Estimated by a model fitted to DFT

{"formula": "Fd-3m LaRh2(111) on Pnma Co2Si(001)", "xc": "estimated r2SCAN+rVV10", "work of separation W_sep [J m-2]": 3.13}
{"formula": "TiNiSn(110) [F4̄3m] on top of BaMg₂Sb₂(0001) [P3̄m1]", "xc": "estimated r2SCAN+rVV10", "work of separation W_sep [J m-2]": 1.56}
{"formula": "NbPd₃(001) [I4/mmm] on top of ZnCl₂(100) [Pna2₁]", "xc": "estimated r2SCAN+rVV10", "remark": "this method failed a lab check: work of separation", "work of separation W_sep [J m-2]": 1.52}
{"formula": "Y(0001)/anti-CdI2-type Ta₂C(011̄2)", "xc": "estimated r2SCAN+rVV10", "remark": "this method has passed no lab check, and failed one on pairs that react", "work of separation W_sep [J m-2]": 3.31}
{"formula": "Pm-3m YB6(110) on Fd-3m ZnAl2S4(110)", "xc": "estimated r2SCAN+rVV10", "remark": "this method failed a lab check: work of separation", "work of separation W_sep [J m-2]": 1.19}
{"formula": "YOF(0001) [R3̄m] on top of MoSe₂(0001) [P6₃/mmc]", "xc": "estimated r2SCAN+rVV10", "work of separation W_sep [J m-2]": 0.3}
{"formula": "Ti₂AlC(0001) [P6₃/mmc] on top of MoTe₂(001) [P2₁/m]", "xc": "estimated r2SCAN+rVV10", "work of separation W_sep [J m-2]": 2.32}
{"formula": "Y₅Ge₃(0001) [P6₃/mcm] on top of CdSe(101̄0) [P6₃mc]", "xc": "estimated r2SCAN+rVV10", "remark": "this method failed a lab check: work of separation", "work of separation W_sep [J m-2]": 1.88}
{"formula": "HoTe(100) [Fm3̄m] on top of FeNi(101) [P4/mmm]", "xc": "estimated r2SCAN+rVV10", "work of separation W_sep [J m-2]": 2.1}
{"formula": "LaRh₂(111) [Fd3̄m] on top of NiAl(111) [Pm3̄m]", "xc": "estimated r2SCAN+rVV10", "work of separation W_sep [J m-2]": 3.28}
{"formula": "Fm-3m CeO2(111) on P-421m BaS3(101)", "xc": "estimated r2SCAN+rVV10", "work of separation W_sep [J m-2]": 0.62}
{"formula": "Ge₂Sb₂Te₅(0001) [P3̄m1] on top of ZnS(111)B [F4̄3m]", "xc": "estimated r2SCAN+rVV10", "work of separation W_sep [J m-2]": 0.38}
{"formula": "Li(110) [Im3̄m] on top of BaMoO₃(111) [Pm3̄m]", "xc": "estimated r2SCAN+rVV10", "work of separation W_sep [J m-2]": 1.54}
{"formula": "Mo₃B₂(100) [P4/mbm] on top of Fe₃Al₂Si₃(001) [P1̄]", "xc": "estimated r2SCAN+rVV10", "remark": "this method failed a lab check: work of separation", "work of separation W_sep [J m-2]": 5.46}
{"formula": "Yb(111) [Fm3̄m] on top of DyH₂(111) [Fm3̄m]", "xc": "estimated r2SCAN+rVV10", "work of separation W_sep [J m-2]": 1.46}
{"formula": "NiSi₂(110) [Fm3̄m] on top of Tm₂O₃(110) [Ia3̄]", "xc": "estimated r2SCAN+rVV10", "remark": "this method failed a lab check: work of separation", "work of separation W_sep [J m-2]": 1.71}
{"formula": "Sr₃SnO(110) [Pm3̄m] on top of SiC(110) [F4̄3m]", "xc": "estimated r2SCAN+rVV10", "remark": "this method failed a lab check: work of separation", "work of separation W_sep [J m-2]": 1.52}
{"formula": "Fe₄N(110) [Pm3̄m] on top of VTc(111) [Pm3̄m]", "xc": "estimated r2SCAN+rVV10", "work of separation W_sep [J m-2]": 5.24}
{"formula": "P63/mmc Cd(0001) on Fm-3m ZrN(100)", "xc": "estimated r2SCAN+rVV10", "work of separation W_sep [J m-2]": 1.25}
{"formula": "MnPd(110) [P4/mmm] on top of YGe₃(021) [Cmcm]", "xc": "estimated r2SCAN+rVV10", "work of separation W_sep [J m-2]": 2.61}
{"formula": "Fddd TiSi2(010) on Fddd RuGa2(001)", "xc": "estimated r2SCAN+rVV10", "remark": "this method failed a lab check: work of separation", "work of separation W_sep [J m-2]": 3.17}
{"formula": "Pt(100) [Fm3̄m] on top of YSi₂(103) [I4₁/amd]", "xc": "estimated r2SCAN+rVV10", "work of separation W_sep [J m-2]": 4.97}
{"formula": "C(0001) [P6₃/mmc] on top of AuSn₄(001) [Ccce]", "xc": "estimated r2SCAN+rVV10", "work of separation W_sep [J m-2]": 0.35}
{"formula": "YbPd(110) [Pm3̄m] on top of Ru(0001) [P6₃/mmc]", "xc": "estimated r2SCAN+rVV10", "work of separation W_sep [J m-2]": 3.15}
{"formula": "Sr₂Nb₅O₉(001) [P4/mmm] on top of Mo₃Ga(110) [Pm3̄n]", "xc": "estimated r2SCAN+rVV10", "work of separation W_sep [J m-2]": 2.55}
{"formula": "MoGe₂(101) [Pnma] on top of Ta₂Te₃(201̄) [C2/m]", "xc": "estimated r2SCAN+rVV10", "work of separation W_sep [J m-2]": 1.09}
{"formula": "Pm-3m BaMoO3(110) on I41/amd ScVO4(101)", "xc": "estimated r2SCAN+rVV10", "remark": "this method failed a lab check: work of separation", "work of separation W_sep [J m-2]": 1.37}
{"formula": "ZnCr₂O₄(100) [Fd3̄m] on top of ThCl₄(001) [I4₁/amd]", "xc": "estimated r2SCAN+rVV10", "work of separation W_sep [J m-2]": 1.13}
{"formula": "LaRu₂(100) [Fd3̄m] on top of SrTiO₃(100) [Pm3̄m]", "xc": "estimated r2SCAN+rVV10", "remark": "this method failed a lab check: work of separation", "work of separation W_sep [J m-2]": 2.47}
{"formula": "NbAs(101) [I4₁md] on top of PbBr₂(001) [Pnma]", "xc": "estimated r2SCAN+rVV10", "remark": "this method failed a lab check: work of separation", "work of separation W_sep [J m-2]": 1.02}
{"formula": "Ca₃BiN(110) [Pm3̄m] on top of Cu₃TaTe₄(110) [P4̄3m]", "xc": "estimated r2SCAN+rVV10", "work of separation W_sep [J m-2]": 0.91}
{"formula": "AgCuS(010) [Cmcm] on top of InP(110) [F4̄3m]", "xc": "estimated r2SCAN+rVV10", "work of separation W_sep [J m-2]": 0.94}